Predictions of a model fitted to DFT for real and hypothetical materials.

## orthorhombic thallium niobium oxide TlNbO$_{4}$ (Pnc2), absolute temperature 300 K
ML-r2SCAN meta-GGA results
lattice thermal diffusivity α$_{L}$: 1.81 mm²/s

## triclinic Cu$_{2}$BAlSe$_{3}$S (P1), absolute temperature 300 K
ML-r2SCAN meta-GGA results
lattice thermal diffusivity α$_{L}$: 2.77 mm²/s

## triclinic AuIn$_{3}$As$_{2}$Te$_{2}$ (P$\bar{1}$), absolute temperature 300 K
ML-r2SCAN meta-GGA results
lattice thermal diffusivity α$_{L}$: 0.97 mm²/s

## orthorhombic Li$_{3}$Si$_{3}$Sn$_{2}$GeN$_{9}$ (Pma2), absolute temperature 300 K
ML-r2SCAN meta-GGA results
lattice thermal diffusivity α$_{L}$: 10.8 mm²/s

## tetragonal thallium gallium telluride TlGa$_{5}$Te$_{8}$ (I$\bar{4}$m2), absolute temperature 300 K
ML-r2SCAN+rVV10 results
lattice thermal diffusivity α$_{L}$: 0.52 mm²/s

## rhombohedral rubidium yttrium protactinium selenide Rb$_{3}$Y$_{3}$PaSe$_{8}$ (R$\bar{3}$m), absolute temperature 300 K
ML-r2SCAN+rVV10 results
lattice thermal diffusivity α$_{L}$: 1.67 mm²/s

## triclinic CdIn$_{6}$Ga$_{2}$Te$_{10}$Se$_{3}$ (P$\bar{1}$), absolute temperature 300 K
ML-r2SCAN+rVV10 results
lattice thermal diffusivity α$_{L}$: 1.28 mm²/s

## cubic cesium barium plutonium oxide Cs$_{2}$BaPuO$_{6}$ (Fm$\bar{3}$m), absolute temperature 300 K
ML-r2SCAN meta-GGA results
lattice thermal diffusivity α$_{L}$: 1.26 mm²/s

## monoclinic Sr$_{4}$Ca$_{2}$Ta$_{6}$Ge$_{3}$O$_{24}$ (C2/c), absolute temperature 300 K
ML-r2SCAN+U results
lattice thermal diffusivity α$_{L}$: 0.91 mm²/s

## Sr2Ba3O4Cl2 (I4/mmm), at 300 K
ML-r2SCAN meta-GGA results
lattice thermal diffusivity α$_{L}$: 1.11 mm²/s

## monoclinic ordered Li$_{0.5}$Na$_{1.5}$PdO$_{3}$ (C2/m), absolute temperature 300 K
ML-r2SCAN meta-GGA results
lattice thermal diffusivity α$_{L}$: 2.49 mm²/s

## Ba3CeRuO7 (C2/m), at 300 K
ML-r2SCAN meta-GGA results
lattice thermal diffusivity α$_{L}$: 1.02 mm²/s

## trigonal neodymium oxycyanamide (Nd$_{2}$O$_{2}$(CN$_{2}$)) (P$\bar{3}$m1), absolute temperature 300 K
ML-r2SCAN meta-GGA results
lattice thermal diffusivity α$_{L}$: 4.5 mm²/s

## tetragonal praseodymium manganese oxide Pr$_{2}$Mn$_{2}$O$_{7}$ (P4$_{3}$2$_{1}$2), absolute temperature 300 K
ML-r2SCAN meta-GGA results
lattice thermal diffusivity α$_{L}$: 1.70 mm²/s

## orthorhombic strontium calcium cadmium arsenide Sr$_{3}$Ca$_{10}$Cd$_{2}$As$_{10}$ (Ama2), absolute temperature 300 K
ML-r2SCAN+rVV10 results
lattice thermal diffusivity α$_{L}$: 0.87 mm²/s

## triclinic lithium niobium oxide Li$_{8}$NbO$_{6}$ (P$\bar{1}$), absolute temperature 300 K
ML-r2SCAN meta-GGA results
lattice thermal diffusivity α$_{L}$: 1.23 mm²/s

## monoclinic SbSe$_{2}$ (C2/c), absolute temperature 300 K
ML-r2SCAN meta-GGA results
lattice thermal diffusivity α$_{L}$: 0.86 mm²/s

## monoclinic strontium selenite (SrSeO$_{3}$) (P2$_{1}$/c), absolute temperature 300 K
ML-r2SCAN meta-GGA results
lattice thermal diffusivity α$_{L}$: 1.17 mm²/s

## orthorhombic PTeSe (Amm2), absolute temperature 300 K
ML-r2SCAN meta-GGA results
lattice thermal diffusivity α$_{L}$: 0.75 mm²/s

## ZnSiTeO6 (P-31c), at 300 K
ML-r2SCAN meta-GGA results
lattice thermal diffusivity α$_{L}$: 3.07 mm²/s

## monoclinic Nd$_{4}$S$_{3}$ICl$_{9}$ (C2/c), absolute temperature 300 K
ML-r2SCAN+rVV10 results
lattice thermal diffusivity α$_{L}$: 0.53 mm²/s

## triclinic zinc selenogallate (ZnGa$_{2}$Se$_{4}$) (P$\bar{1}$), absolute temperature 300 K
ML-r2SCAN+rVV10 results
lattice thermal diffusivity α$_{L}$: 4.5 mm²/s

## orthorhombic cesium oxide Cs$_{2}$O$_{3}$ (Cmc2$_{1}$), absolute temperature 300 K
ML-r2SCAN+rVV10 results
lattice thermal diffusivity α$_{L}$: 0.52 mm²/s

## triclinic Ca$_{3}$C$_{3}$Se (P1), absolute temperature 300 K
ML-r2SCAN meta-GGA results
lattice thermal diffusivity α$_{L}$: 1.65 mm²/s

## monoclinic lithium vanadium oxide Li$_{4}$V$_{7}$O$_{12}$ (P2$_{1}$), absolute temperature 300 K
ML-r2SCAN+U results
lattice thermal diffusivity α$_{L}$: 2.55 mm²/s

## Rh2S3 (I41/amd), at 300 K
ML-r2SCAN meta-GGA results
lattice thermal diffusivity α$_{L}$: 8.9 mm²/s

## monoclinic RbEuAsS$_{3}$ (P2$_{1}$/c), absolute temperature 300 K
ML-r2SCAN+rVV10 results
lattice thermal diffusivity α$_{L}$: 0.355 mm²/s

## monoclinic Pb$_{2}$CaCuCr$_{2}$F$_{14}$ (C2/c), absolute temperature 300 K
ML-r2SCAN+U results
lattice thermal diffusivity α$_{L}$: 0.377 mm²/s

## hexagonal thallium scandium sulfide TlScS$_{2}$ (P6$_{3}$/mmc), absolute temperature 300 K
ML-r2SCAN+rVV10 results
lattice thermal diffusivity α$_{L}$: 1.33 mm²/s

## monoclinic BaTiGeSi$_{2}$O$_{9}$ (P2/c), absolute temperature 300 K
ML-r2SCAN meta-GGA results
lattice thermal diffusivity α$_{L}$: 1.47 mm²/s

## monoclinic thulium copper aluminum oxide Tm$_{2}$CuAl$_{4}$O$_{10}$ (P2$_{1}$/c), absolute temperature 300 K
ML-r2SCAN meta-GGA results
lattice thermal diffusivity α$_{L}$: 2.05 mm²/s

## trigonal AlCMoO$_{6}$ (P$\bar{3}$1c), absolute temperature 300 K
ML-r2SCAN+U results
lattice thermal diffusivity α$_{L}$: 4.6 mm²/s